Learned estimates of DFT results for materials that may not exist:

Compound  Theory  Remark  Young's modulus [GPa]
glassy AlTaZrON (30.2 at.% Al, 6.4 at.% Ta, 3.2 at.% Zr, 45.8 at.% O and 14.5 at.% N)  ML-r2SCAN+rVV10  a learned potential made the glass  163
amorphous Fe64Hf23Cr13  ML-r2SCAN meta-GGA  a learned potential made the glass; the modulus is about 15% above a fully relaxed glass's  119
glassy germanium aluminum magnesium oxide (Ge<sub>0.4</sub>Al<sub>0.35</sub>Mg<sub>0.25</sub>O<sub>1.575</sub>)  ML-r2SCAN+rVV10  a learned potential made the glass  106
glassy zinc tungsten germanium oxide (Zn<sub>0.78</sub>W<sub>0.14</sub>Ge<sub>0.08</sub>O<sub>1.36</sub>)  ML-r2SCAN+rVV10  a learned potential made the glass  77
glassy lanthanum hafnium oxide (La<sub>0.67</sub>Hf<sub>0.33</sub>O<sub>1.665</sub>)  ML-r2SCAN+rVV10  a learned potential made the glass  93
amorphous Zn73K27 oxide  ML-r2SCAN+rVV10  a learned potential made the glass  56
glassy tin aluminum zinc oxide (Sn<sub>0.56</sub>Al<sub>0.27</sub>Zn<sub>0.17</sub>O<sub>1.695</sub>)  ML-r2SCAN+rVV10  a learned potential made the glass  134
glassy Si<sub>0.533</sub>N<sub>0.467</sub>:H (40 at.% H, 1.986 g/cc)  ML-r2SCAN+rVV10  a learned potential made the glass  68
glassy SiZnBYON (25.4 at.% Si, 10.4 at.% Zn, 3.3 at.% B, 2.5 at.% Y, 35.6 at.% O and 22.8 at.% N)  ML-r2SCAN+rVV10  a learned potential made the glass  115
amorphous Si40Ca37Cr23 oxide  ML-r2SCAN+rVV10  a learned potential made the glass  63
glassy AlHfON (30.5 at.% Al, 10.7 at.% Hf, 42.4 at.% O and 16.5 at.% N)  ML-r2SCAN+rVV10  a learned potential made the glass  171
glassy Se-In-S (18 at.% In and 3 at.% S, balance Se)  ML-r2SCAN+rVV10  a learned potential made the glass  19.9
amorphous Zn44In33Sn23 oxide  ML-r2SCAN+rVV10  a learned potential made the glass  108
glassy aluminum strontium phosphorus oxide (Al<sub>0.66</sub>Sr<sub>0.26</sub>P<sub>0.08</sub>O<sub>1.45</sub>)  ML-r2SCAN+rVV10  a learned potential made the glass  88
amorphous W49Si25Y26 oxynitride with 31% N  ML-r2SCAN+rVV10  a learned potential made the glass  92
amorphous Ti32Mg28Nb24Si16 oxide  ML-r2SCAN+rVV10  a learned potential made the glass  100
glassy ZrMgON (28.1 at.% Zr, 13.8 at.% Mg, 34.3 at.% O and 23.8 at.% N)  ML-r2SCAN+rVV10  a learned potential made the glass  140
glassy Se-Ge-In (15 at.% Ge and 12 at.% In, balance Se)  ML-r2SCAN+rVV10  a learned potential made the glass  18.1
glassy Si-Mo-B (18 at.% Mo and 13 at.% B, balance Si)  ML-r2SCAN meta-GGA  a learned potential made the glass; the modulus is about 15% above a fully relaxed glass's  130
amorphous Fe87Ti13 oxynitride with 62% N  ML-r2SCAN+rVV10  a learned potential made the glass  126
amorphous Sn83Al11Si6 oxide  ML-r2SCAN+rVV10  a learned potential made the glass  128
amorphous B82La18 oxide  ML-r2SCAN+rVV10  a learned potential made the glass  56
glassy indium gallium germanium oxide (In<sub>0.47</sub>Ga<sub>0.27</sub>Ge<sub>0.26</sub>O<sub>1.63</sub>)  ML-r2SCAN+rVV10  a learned potential made the glass  100
glassy hafnium silicon aluminum oxide (Hf<sub>0.63</sub>Si<sub>0.21</sub>Al<sub>0.16</sub>O<sub>1.92</sub>)  ML-r2SCAN+rVV10  a learned potential made the glass  129